Learned estimates of DFT results for real and hypothetical materials (not first-principles results)

Ni₉Cr₃V₅Zr₃O₂₇ in P3̄m1 was studied in ML-HSE06 hybrid DFT, where its ion-clamped dielectric constant equals 5.3.
Within ML-r2SCAN meta-GGA, Ba2TiAl2Se8 in I4/mmm is found to have an electronic part of the relative permittivity at the r²SCAN level of 6.6.
Within ML-r2SCAN meta-GGA, K2Ca(SO4)2 in R-3m is found to have an electronic part of the relative permittivity at the r²SCAN level of 2.5.
Na2SiO2(OH)2·5H2O in P21 was studied in ML-r2SCAN and r2SCAN+rVV10, where its ion-clamped dielectric constant equals 2.2.
BaCa₂P₂S₈ in P1̄ was studied in ML-HSE06 hybrid DFT, where its ion-clamped dielectric constant equals 4.3.
cesium sodium indium oxide (CsNaIn₂O₄) in R3̄m was studied in ML-r2SCAN meta-GGA, where its electronic part of the relative permittivity at the r²SCAN level equals 3.8.
PtGe₂O₆ in P2₁/c was studied in ML-HSE06 hybrid DFT, where its ion-clamped dielectric constant equals 5.0.
lead zinc fluoride (PbZn₂F₆) in P3̄1m was studied in ML-HSE06 hybrid DFT, where its ion-clamped dielectric constant equals 2.5.